Surrogate-model predictions

estimated HSE06 gives a vacancy of As next to a vacancy of Ga in CuAu-I ordered InGaAs2 (an ordered alloy) a complex binding energy with E_F at the valence band's top of 1.61 eV.
surrogate HSE06 gives a nearest-neighbor pair of a H atom at an interstitial site and Co substituting for Si in silicon an energy gain upon Co_Si(-1) + H_i(+1) → Co_Si–H_i(0) of 1.48 eV.
ML-r2SCAN gives the -1 state of Sc_Be + V_Be complex in wurtzite BeO a migration barrier of 2.28 eV.
ML-r2SCAN gives mobile interstitial F in charge state +1 in anatase TiO2 a migration barrier of 1.63 eV.